Estimates, from a fitted model

ML-estimated fundamental gap [eV]
Li₄Eu₂Sn₂Se₂O₁₅ 2.9
Ba₂Cd₂Si₂GeAs₆ 1.2
FeBiBr₆ 1.7
Si₀.₀₈Sn₁.₉₂Se₃ 1.0
Cs₁.₂₅Li₀.₇₅PdC₂ 2.7
RbAuOF₂ 2.8
Tl₂SeBr₆ 2.0
GePAgO₄ (Pnma) 3.9
Ga₁.₃Cu₀.₅Se₂.₇ 1.5
RbAgS₂ 1.9
CsDy(Se₂S₅)₂ 1.9
GeAsPt 0.71
SbRuS 1.0
Sr₀.₉₂Ca₀.₀₈Ni₂P₂H₄O₁₀ 4.5
La₆TiIr₆O₂₃ 0.34
Na₂PdO₂ 1.7
Sm₃BSe₂.₂₅S₀.₇₅O₃ 2.3
Co₀.₈₉Ni₀.₁₁CO₃ 3.8
Ge2Bi2Te4S 0.44
Ba₃S₂Se 3.5
Cr₅AgSe₈ 0.74
Rb₃FeO₃ 2.4
LuGaAg₂Te₄ 1.0
KGaS₂ (C2/c) 3.7
InP₀.₃₅Sb₀.₆₅ 0.35
KBTe2O6 4.1
ordered MgTe₀.₅Se₀.₅ 3.5
PbS0.89Se0.11 0.45
Si₀.₉Ge₀.₁O₂ 7.7
CaMg2.85Zn0.15SiN4 3.8
CsPSe₂ 2.1
Pb₀.₇₅Ba₀.₂₅Se (Fm-3m) 0.8